Surrogate-model predictions

{"formula": "Pm-3m SmRh (100) grown on Cmcm ZrSi2 (010)", "xc": "estimated r2SCAN+rVV10", "work of separation [J m-2]": 4.78}
{"formula": "V(110) on LaGaO3(120) (orthorhombic perovskite structure)", "xc": "estimated r2SCAN+rVV10", "remark": "this method failed a lab check: a work of adhesion's change between two substrates", "work of separation [J m-2]": 2.76}
{"formula": "Pnma TiSi (210) grown on Pnma Mg2SiO4 (010)", "xc": "estimated r2SCAN+rVV10", "remark": "this method failed a lab check: work of separation", "work of separation [J m-2]": 1.54}
{"formula": "P63/mmc TiSe (10-10) grown on I4/mcm W5Si3 (100)", "xc": "estimated r2SCAN+rVV10", "work of separation [J m-2]": 1.46}
{"formula": "I4/mcm Pt3Ge(101) on P6/mmm LaZn5(11-21)", "xc": "estimated r2SCAN+rVV10", "work of separation [J m-2]": 3.42}
{"formula": "P-3m1 SnSe2 (0001) grown on P63/m Sr3GaN3 (0001)", "xc": "estimated r2SCAN+rVV10", "work of separation [J m-2]": 0.6}
{"formula": "Fm-3m Rh (111) grown on I-42d CaGeN2 (110)", "xc": "estimated r2SCAN+rVV10", "remark": "this method failed a lab check: work of separation", "work of separation [J m-2]": 2.22}
{"formula": "Pm-3m MgPd(111) on Pnma Fe3C(010)", "xc": "estimated r2SCAN+rVV10", "work of separation [J m-2]": 2.89}
{"formula": "P4/mmm BaNb7O9 (001) grown on Fd-3m Fe3O4 (100)", "xc": "estimated r2SCAN+rVV10", "work of separation [J m-2]": 2.02}
{"formula": "Pm-3n Nb3Pt (100) grown on R-3m KLaO2 (10-14)", "xc": "estimated r2SCAN+rVV10", "remark": "this method failed a lab check: work of separation", "work of separation [J m-2]": 1.64}
{"formula": "Pm-3m RbAu (110) grown on F-43m InP (110)", "xc": "estimated r2SCAN+rVV10", "work of separation [J m-2]": 0.72}
{"formula": "Cmcm V2B3(010) on R3m BaTiO3(11-20)", "xc": "estimated r2SCAN+rVV10", "remark": "this method failed a lab check: work of separation", "work of separation [J m-2]": 1.91}
{"formula": "Fm-3m Co2MnSi(110) on Pm-3m TmAu(110)", "xc": "estimated r2SCAN+rVV10", "work of separation [J m-2]": 3.02}
{"formula": "anti-CdI2-type Nb2C (01−12)/Nb (110) interface", "xc": "estimated r2SCAN+rVV10", "remark": "this method has passed no lab check, and failed one on pairs that react", "work of separation [J m-2]": 3.69}
{"formula": "R-3m MoB2 (10-14) grown on P-43m Cu3TaS4 (100)", "xc": "estimated r2SCAN+rVV10", "remark": "this method failed a lab check: work of separation", "work of separation [J m-2]": 1.34}
{"formula": "P213 PdGa (110) grown on Pa-3 MgTe2 (110)", "xc": "estimated r2SCAN+rVV10", "remark": "this method failed a lab check: work of separation", "work of separation [J m-2]": 1.53}